{"formula": "BaZn3S4", "sg": "I-42m", "xc": "ML-DFT-r2SCAN", "non-SOC r2SCAN band gap [eV]": 2.32}
{"formula": "Cr4Te4Mo3WSe12", "sg": "P-6m2", "xc": "ML-DFT-r2SCAN", "non-SOC r2SCAN band gap [eV]": 0.28}
{"formula": "HgGeF4", "sg": "C2/c", "xc": "ML-DFT-r2SCAN", "non-SOC r2SCAN band gap [eV]": 2.17}
{"formula": "C6H17Ag2N3O5Y2", "sg": "P2_1", "xc": "ML-DFT-r2SCAN", "non-SOC r2SCAN band gap [eV]": 3.39}
{"formula": "Y3ScC2S2", "sg": "P3m1", "xc": "ML-DFT-r2SCAN", "non-SOC r2SCAN band gap [eV]": 0.25}
{"formula": "LaAgTe2", "sg": "Amm2", "xc": "ML-DFT-r2SCAN", "non-SOC r2SCAN band gap [eV]": 0.36}
{"formula": "CrMo2N6H6", "sg": "P6_3/mcm", "xc": "ML-DFT-r2SCAN", "non-SOC r2SCAN band gap [eV]": 1.11}
{"formula": "K2HfF6", "sg": "P-3m1", "xc": "ML-DFT-r2SCAN", "non-SOC r2SCAN band gap [eV]": 8.01}
{"formula": "KThTlPbSe4", "sg": "P-3m1", "xc": "ML-DFT-r2SCAN", "non-SOC r2SCAN band gap [eV]": 1.86}
{"formula": "Ra2In2O5", "sg": "Pnma", "xc": "ML-DFT-r2SCAN", "non-SOC r2SCAN band gap [eV]": 1.32}
{"formula": "CrFe4HC13O13", "sg": "Cc", "xc": "ML-DFT-r2SCAN", "non-SOC r2SCAN band gap [eV]": 1.48}
{"formula": "La12H18MoP6O3", "sg": "R-3", "xc": "ML-DFT-r2SCAN", "non-SOC r2SCAN band gap [eV]": 0.82}
{"formula": "C15H15F2AlO3", "sg": "P-1", "xc": "ML-DFT-r2SCAN", "non-SOC r2SCAN band gap [eV]": 3.30}
{"formula": "Sc17Ir6SbO36", "sg": "P1", "xc": "ML-DFT-r2SCAN", "non-SOC r2SCAN band gap [eV]": 2.28}
{"formula": "C17H13KClN3S", "sg": "P-1", "xc": "ML-DFT-r2SCAN", "non-SOC r2SCAN band gap [eV]": 2.80}
{"formula": "Zn2Sb2Te2S7", "sg": "P3", "xc": "ML-DFT-r2SCAN", "non-SOC r2SCAN band gap [eV]": 0.83}
{"formula": "Cd7CoCr22S40", "sg": "C2", "xc": "ML-DFT-r2SCAN", "non-SOC r2SCAN band gap [eV]": 0.71}
{"formula": "Li6BeZrF12", "sg": "I4_1/amd", "xc": "ML-DFT-r2SCAN", "non-SOC r2SCAN band gap [eV]": 7.22}
{"formula": "H14C18N3Cl", "sg": "P2_1", "xc": "ML-DFT-r2SCAN", "non-SOC r2SCAN band gap [eV]": 2.78}
{"formula": "Mg3BiO3Cl3", "sg": "Pnma", "xc": "ML-DFT-r2SCAN", "non-SOC r2SCAN band gap [eV]": 4.69}
{"formula": "Sr3Si4P6", "sg": "P2_1/m", "xc": "ML-DFT-r2SCAN", "non-SOC r2SCAN band gap [eV]": 0.76}
{"formula": "Cs4V2S7", "sg": "C2/m", "xc": "ML-DFT-r2SCAN", "non-SOC r2SCAN band gap [eV]": 1.31}
{"formula": "MnYBaF6", "sg": "P312", "xc": "ML-DFT-r2SCAN", "non-SOC r2SCAN band gap [eV]": 2.63}
{"formula": "ZnCu2Cl2F2", "sg": "C2/m", "xc": "ML-DFT-r2SCAN", "non-SOC r2SCAN band gap [eV]": 1.42}